Machine-learning estimates, not calculations

{"compound": "diamond (C)", "system": "complex formed by substitutional Te and substitutional P (Te(C)–P(C))", "method": "surrogate HSE06", "E_b (> 0 is attractive) for (P(C)-Te(C)) (q = -1) formed from P(C) (q = 0) + Te(C) (q = 0) + e⁻ [eV]": 1.72}
{"compound": "baddeleyite-type HfO2", "system": "complex formed by Si incorporated on the Hf sublattice and Be incorporated on the Hf sublattice (Si(Hf)–Be(Hf))", "method": "ML-predicted HSE06", "E_b (> 0 is attractive) for (Be(Hf)-Si(Hf)) (q = +1) formed from Be(Hf) (q = +1) + Si(Hf) (q = 0) [eV]": 1.32}
{"compound": "wurtzite GaN", "system": "complex formed by Te incorporated on the N sublattice and Cd incorporated on the Ga sublattice (Te(N)–Cd(Ga))", "method": "ML-estimated HSE06", "E_b (> 0 is attractive) for neutral pair from neutral constituents [eV]": 3.38}
{"compound": "hexagonal La2O3", "space_group": "P-3m1", "system": "complex formed by an O vacancy and Ca incorporated on the La sublattice (V(O)–Ca(La))", "method": "ML-HSE06", "E_b (> 0 is attractive) for (Ca(La)-V(O)) (q = -3) formed from Ca(La) (q = -1) + V(O) (q = -2) [eV]": -0.26}
{"compound": "zinc-blende CdTe", "space_group": "F-43m", "system": "Br hopping between interstitial positions, charge state +1", "method": "ML-estimated r2SCAN", "migration barrier [eV]": 0.6}
{"compound": "4H-SiC", "space_group": "P63mc", "system": "Bi on C's site next to interstitial O", "method": "ML-HSE06", "remark": "shallow levels aren't counted", "trap level E_t − E_v (+/2+) [eV]": 0.25}
{"compound": "zinc-blende GaP", "space_group": "F-43m", "system": "As on P's site next to Ta on Ga's site", "method": "ML-HSE06", "remark": "shallow levels aren't counted", "acceptor ionization energy (-/0) [eV]": 2.2}
{"compound": "HfSiO4", "space_group": "I41/amd", "system": "Cl on O's site next to Sr on Hf's site", "method": "ML-predicted HSE06", "remark": "shallow levels aren't counted", "trap level E_t − E_v (0/+) [eV]": 0.76}
{"compound": "zinc-blende InP", "system": "complex formed by Mn incorporated on the In sublattice and Ga incorporated on the P sublattice (Mn(In)–Ga(P))", "method": "ML-estimated HSE06", "remark": "shallow levels aren't counted", "trap level E_t − E_v (+/3+) [eV]": 0.16}
{"compound": "CuAu-type In0.5Ga0.5As", "system": "complex formed by a Ga vacancy and Lu incorporated on the In sublattice (V(Ga)–Lu(In)), ordered alloy", "method": "surrogate HSE06", "E_b (> 0 is attractive) for (Lu(In)-V(Ga)) (q = -2) formed from Lu(In) (q = 0) + V(Ga) (q = -2) [eV]": 0.15}
{"compound": "wurtzite AlN", "space_group": "P63mc", "system": "Ge on Al's site next to interstitial Be", "method": "estimated HSE06", "E_b (> 0 is attractive) for E_F = E_v + E_g/2 [eV]": -1.24}
{"compound": "ordered Hf0.5Zr0.5O2", "space_group": "Pc", "system": "complex formed by an O self-interstitial and La incorporated on the Hf sublattice (O(i)–La(Hf)), ordered alloy", "method": "estimated HSE06", "E_b (> 0 is attractive) for (La(Hf)-O(i)) (q = +1) formed from La(Hf) (q = -1) + O(i) (q = +2) [eV]": 0.95}
{"compound": "Ge-I", "system": "complex formed by substitutional Ni and substitutional B (Ni(Ge)–B(Ge))", "method": "ML-HSE06", "E_b (> 0 is attractive) for (B(Ge)-Ni(Ge)) (q = -1) formed from B(Ge) (q = -1) + Ni(Ge) (q = 0) [eV]": -0.01}
{"compound": "bixbyite In2O3", "space_group": "Ia-3", "system": "complex formed by interstitial Ni and an In-on-O antisite defect (Ni(i)–In(O))", "method": "estimated HSE06", "E_b (> 0 is attractive) for (In(O)-Ni(i)) (q = +5) formed from In(O) (q = +3) + Ni(i) (q = +2) [eV]": -1.29}
{"compound": "alpha-Al2O3", "system": "complex formed by Sn incorporated on the Al sublattice and N incorporated on the O sublattice (Sn(Al)–N(O))", "method": "ML-predicted HSE06", "remark": "shallow levels aren't counted", "trap level E_t − E_v (2+/4+) [eV]": 0.52}
{"compound": "Ga2O3", "space_group": "C2/m", "system": "Fe migration by the interstitial mechanism, β-phase, charge +1", "method": "ML-HSE06", "migration barrier [eV]": 0.16}
{"compound": "c-Si", "system": "complex formed by interstitial Na and interstitial C (Na(i)–C(i))", "method": "ML-estimated HSE06", "remark": "shallow levels aren't counted", "trap level E_t − E_v (0/+) [eV]": 0.59}
{"compound": "wurtzite ZnO", "space_group": "P63mc", "system": "Si on O's site next to interstitial Ni", "method": "surrogate HSE06", "remark": "shallow levels aren't counted", "trap level E_t − E_v (2+/4+) [eV]": 0.14}
{"compound": "baddeleyite (ZrO2)", "system": "complex formed by interstitial Mn and Zn incorporated on the Zr sublattice (Mn(i)–Zn(Zr))", "method": "ML-predicted HSE06", "E_b (> 0 is attractive) for Fermi level at the host's own trapped hole's level [eV]": 0.71}
{"compound": "zircon-type ZrSiO4", "system": "complex formed by Sn incorporated on the Si sublattice and N incorporated on the O sublattice (Sn(Si)–N(O))", "method": "ML-HSE06", "remark": "shallow levels aren't counted", "acceptor ionization energy (-/0) [eV]": 2.5}
{"compound": "α-quartz GeO2", "space_group": "P3121", "system": "K on Ge's site next to interstitial vanadium (V, which isn't a vacancy)", "method": "surrogate HSE06", "remark": "shallow levels aren't counted", "trap level E_t − E_v (0/+) [eV]": 1.88}
{"compound": "tetragonal SrTiO3", "system": "complex formed by Si incorporated on the O sublattice and As incorporated on the Sr sublattice (Si(O)–As(Sr))", "method": "ML-estimated HSE06", "E_b (> 0 is attractive) for (As(Sr)-Si(O)) (q = +5) formed from As(Sr) (q = +1) + Si(O) (q = +4) [eV]": 1.71}
{"compound": "indium gallium zinc oxide (InGaZnO4)", "space_group": "P2/m", "system": "complex formed by Ta incorporated on the Ga sublattice and Mg incorporated on the In sublattice (Ta(Ga)–Mg(In)), ordered alloy", "method": "ML-estimated HSE06", "E_b (> 0 is attractive) for (Mg(In)-Ta(Ga)) (q = +1) formed from Mg(In) (q = -1) + Ta(Ga) (q = +2) [eV]": 0.7}
{"compound": "α-quartz SiO2", "space_group": "P3221", "system": "B on Si's site next to Se on O's site", "method": "estimated HSE06", "remark": "shallow levels aren't counted", "trap depth E_c − E_t (+/3+) [eV]": 7.23}